Estimated by a model fitted to DFT

Compound	Space group	System	Functional	Result
diamond cubic Si	Fd-3m	one F atom in an interstitial position as a nearest neighbour of Ag occupying one Si site	estimated HSE06	pair binding energy for a Fermi level at the valence band's top 0.6 eV
β-Ga2O3	-	complex of Mo on the Ga site and substitutional N on the O sublattice	ML-HSE06	binding energy (positive if they attract) (Fermi level at the host's own trapped hole's level) -3.26 eV
monoclinic ZrO2	-	Ca_Zr-W_Zr pair	estimated HSE06	fixed-charge binding energy (q = -1) 0.62 eV
anatase TiO2	I41/amd	Ge on Ti's site next to O on Ti's site	ML-predicted HSE06	pair binding energy (Ge_Ti(0) + O_Ti(+2) → Ge_Ti–O_Ti(+2)) 0.31 eV
monoclinic HfO2	-	nearest-neighbor pair of a N atom at an interstitial site and Ni in place of one Hf atom	surrogate HSE06	energy gain upon Ni_Hf(-2) + N_i(+2) → Ni_Hf–N_i(0) 2.43 eV
wurtzite AlN	-	Ba on the Al site next to a Sb_Al substitution	ML-HSE06	defect-pair binding energy for Ba_Al(-1) + Sb_Al(0) → Ba_Al–Sb_Al(-1) 0.35 eV
Hf0.5Zr0.5O2 in hafnia's polar orthorhombic form, with Hf and Zr in alternate (001) planes	-	Ca at a Zr site next to Y in place of one Zr atom	ML-estimated HSE06	binding energy of the pair in charge state +1 0.78 eV
cubic ZnS	-	Zr-on-Zn substitution with C on the S sublattice as its nearest neighbour	ML-predicted HSE06	binding energy (positive if they attract) (Fermi level at the valence band's top) -0.22 eV
wurtzite GaN	P63mc	1NN complex of Hf on the Ga sublattice with Hf occupying one Ga site	estimated HSE06	binding energy for all-neutral constituents -0.17 eV
zinc-blende GaAs	-	In on Ga's site next to Ti on Ga's site	surrogate HSE06	binding energy with the Fermi level at the valence band's top 0.02 eV
alpha-quartz GeO2	P3121	In-on-Ge substitution with S at a site normally held by O as its nearest neighbour	estimated HSE06	defect-pair binding energy for In_Ge(-1) + S_O(+1) → In_Ge–S_O(0) 1.46 eV
diamond	-	O on C's site next to interstitial Be	ML-predicted HSE06	complex binding energy for total charge +1 2.42 eV